However they are worded, all statements below give machine-learned estimates of the named method's results, not calculations or measurements. Some random noise has been added.

For the Pd_Si-Li_i associate in silicon, the binding energy of the complex for neutral defects (isolated defects minus complex) at the surrogate HSE06 level of theory is 1.7 eV.
As for Vac_O–Ni_Al in alpha-alumina (R-3c, rhombohedral), the binding energy (positive if they attract) (between neutral defects) with surrogate HSE06 comes out at 2.51 eV.
Note that the surrogate HSE06 association energy for neutral defects (energy released on pairing) for Hf on Ge's site next to In on Ge's site in zinc-blende SiGe (F-43m, an ordered alloy) is 0.1 eV.
For Au(111)/TiN(110) with B at 0.15 monolayer coverage between film and substrate (remark: this method has passed no lab check, and failed one on pairs that react), surrogate r2SCAN+rVV10 gives the relaxed separation energy per unit area as 2.46 J/m^2.
Evaluating the interface segregation energy (lowest-energy interface site minus semiconductor bulk site) for interstitial Co at the interface of EuSi2 on Si(110) (remark: an idealized interface) with surrogate r²SCAN gives -2.93 eV.
Surrogate r²SCAN | the TiN(001)-on-YTaO4(010) interface carrying S at a coverage of 0.39 ML (remark: not checked against measurements) | work of separation after relaxation | 0.0 J/m^2
The best-site segregation energy (interface minus semiconductor interior) obtained with surrogate r²SCAN for substitutional Zn on the Si site at the Sc2O3/Si3Ge(001) interface (remark: an idealized interface; a learned potential made the glass) is about -0.2 eV.
The surrogate r²SCAN data give the dopant segregation energy (best interface site relative to the semiconductor interior, negative if the interface is preferred) for the Ni interstitial in the interfacial region of Ta/SiGe(110) (remark: an idealized interface) as about -1.77 eV.
With the surrogate HSE06 functional, the total association energy (energy released when the vacancy and all dopants come together, all species neutral) for a cluster of two Ga and one Mg substituted next to a vacancy in diamond cubic Si (Fd-3m, cubic) works out to 5.00 eV.
Estimated complex binding energy for neutral defects (energy released on pairing) for an arsenic–tantalum defect pair (As_Ge–Ta_i) in zinc-blende SiGe (F-43m, cubic, an ordered alloy) (surrogate HSE06): 0.4 eV.
The surrogate HSE06 prediction for the neutral-interstitial binding energy of an interstitial Co atom trapped by a vacancy with two Al on neighbouring lattice sites in Si-I is about 2.3 eV.
If surrogate HSE06 is used for the (Au<sub>Zn</sub> + V<sub>Zn</sub>) complex in cubic ZnSe, the resulting binding energy (positive if they attract) (between neutral defects) is -0.20 eV.
Property: binding energy for neutral pair from neutral constituents (positive means attraction); system: the complex formed by Y at the La position and Ga at the La position in rhombohedral perovskite LAO; surrogate HSE06 value: 0.60 eV.
The surrogate r2SCAN+rVV10 number for the work of adhesion (energy per area to part the interface into relaxed surfaces, leaving the impurity where the energy is lower) of a film of Pt(111) on WO3(001) with 3.7e14 atoms/cm² of F at the interface (remark: this method failed a lab check: a work of adhesion's change between two substrates) is 1.0 J/m^2.
